# Surrogate-model predictions for possibly hypothetical materials (not simulated directly)

formula  space group  system  theory  remark  result
triclinic Ga6InO28Si8Tc  No. 1  neutral Si vacancy defect (Vac_Si), in the silicon-rich limit  ML-r²SCAN  -  formation energy 6.60 eV
Bi9VO16  P4/n  -  ML-HSE06  -  electronic permittivity 5.41
amorphous As29Sb11Se31S29  -  -  ML-r2SCAN+D3  a learned potential made the glass  estimated gap without tail states 1.73 eV
rhombohedral BiGaO6RaTe  No. 146  -  ML-r2SCANh  without LO-TO splitting  highest zone-center phonon 717 cm⁻¹
rhombohedral Cr3LaMn2O24P6  No. 146  -  ML-r2SCAN+U  -  hole mass 14.1 m_e
triclinic Al7Mn5O18  No. 1  -  ML-r2SCAN+U, with HSE06's ε∞  -  static dielectric constant 11.2
Zn(0001) on C(111) (diamond structure)  -  -  ML-r2SCAN+rVV10 with HSE06 band edges  -  electron barrier 3.74 eV
In0.3125Al0.3125Ga0.375P/In0.625Al0.25Ga0.125As0.1875P0.8125 on GaAs(001)  -  -  ML-HSE06+SOC  this method failed a lab check  electron barrier from the first layer into the second -0.02 eV
triclinic Ag18Bi5RuSe18  No. 1  -  ML-DD-RSH-CAM with spin-orbit coupling  -  estimated band gap 0.92 eV
triclinic BaP10Sn7  No. 1  P vacancy defect (Vac_P)  ML-HSE06  further charges may be stable  transition level above valence band (0/-1) 0.78 eV
orthorhombic GaInSe5Sr2  No. 36  -  ML-HSE06  -  estimated band gap 1.96 eV
BaF2(111) [Fm-3m] on top of Al5C3N(0001) [P63/mmc]  -  -  ML-r2SCAN+rVV10 with HSE06 band edges  -  valence offset (film less substrate) -5.39 eV